Within ML-r²SCAN+rVV10 with HSE06 band edges, ZnO(0001)A grown on AlGaAs2(001) [zincblende (100)] is found to have a band offset VBM(ZnO) − VBM(AlGaAs2) of -1.77 eV.

BeTe(110) grown on Si3Ge(110) [diamond structure (100)], fit 2 was studied in ML-r²SCAN+rVV10 with HSE06 band edges, where its band offset VBM(BeTe) − VBM(Si3Ge) equals -0.46 eV.

Within ML-r²SCAN+rVV10 with HSE06 band edges, InGaO3(10-12) grown on GeSe(100) is found to have a band offset VBM(InGaO3) − VBM(GeSe) of -3.38 eV.

Within ML-r²SCAN+rVV10 with HSE06 band edges, BaF2(110) grown on Tm2O2S(0001), fit 2 (remark: 4f levels left out) is found to have a band offset VBM(BaF2) − VBM(Tm2O2S) of -4.37 eV.

Within ML-r²SCAN+rVV10 with HSE06 band edges, Fm-3m ScN(100) on Immm CsO(010) is found to have a band offset VBM(ScN) − VBM(CsO) of 0.90 eV.

CaO2(001) grown on GdTaO4(001) was studied in ML-r²SCAN+rVV10 with HSE06 band edges (remark: 4f levels left out), where its band offset VBM(CaO2) − VBM(GdTaO4) equals 1.15 eV.

Within ML-r²SCAN+rVV10 with HSE06 band edges, ZrSe3(001) grown on trigonal SiO2(01-11) is found to have a band offset VBM(ZrSe3) − VBM(SiO2) of 3.29 eV.

CdZnTe2(100) [zincblende (110)] grown on Te2O5(10-1) was studied in ML-r²SCAN+rVV10 with HSE06 band edges, where its band offset VBM(CdZnTe2) − VBM(Te2O5) equals 2.54 eV.